Values estimated by a neural network for real and hypothetical materials (not simulated directly).

Compound & Functional & Remark & Unrelaxed work of separation [J/m²] \\
\hline
Ti$_3$Hf on top of amorphous Al$_2$O$_3$ & ML-r²SCAN & a learned potential made the glass & 4.1 \\
crystalline NbRe on amorphous SiO2 & ML-r²SCAN & a learned potential made the glass & 2.3 \\
FePd on top of amorphous HfO$_2$ & ML-r²SCAN & a learned potential made the glass & 1.3 \\
crystalline Ti$_3$Pt on top of amorphous Al$_2$O$_3$, with 7 interfacial O atoms per nm² & ML-r²SCAN & a learned potential made the glass & 2.8 \\
crystalline Ni3Al on amorphous ZrO2 & ML-r²SCAN & a learned potential made the glass & 1.8 \\
crystalline HfTa on top of amorphous HfO$_2$ & ML-r²SCAN & a learned potential made the glass & 3.7 \\
InV on top of amorphous Al$_2$O$_3$ & ML-r²SCAN & a learned potential made the glass & 0.5 \\
Al3Pb on amorphous Al2O3 & ML-r²SCAN & a learned potential made the glass & 1.1 \\
crystalline Ti$_3$ZrC$_4$ on top of amorphous Al$_2$O$_3$ & ML-r²SCAN & a learned potential made the glass & 1.5 \\
NiPd on top of amorphous SiO$_2$ & ML-r²SCAN & a learned potential made the glass & 0.5 \\
Os$_3$Ru on top of amorphous HfO$_2$ & ML-r²SCAN & a learned potential made the glass & 2.2 \\
crystalline MoZrC$_2$ on top of amorphous HfO$_2$ & ML-r²SCAN & a learned potential made the glass & 1.7 \\
Re on top of amorphous SiO$_2$ & ML-r²SCAN & a learned potential made the glass & 1.3 \\
largely disordered LuPt on top of amorphous Al$_2$O$_3$, with 2 interfacial O atoms per nm² & ML-r²SCAN & a learned potential made the glass & 3.6 \\
Ni3Zn on amorphous HfSiO4 with 2 O/nm² between them & ML-r²SCAN & a learned potential made the glass & 1.3 \\
Sc$_3$Co on top of amorphous HfO$_2$ & ML-r²SCAN & a learned potential made the glass & 3.8 \\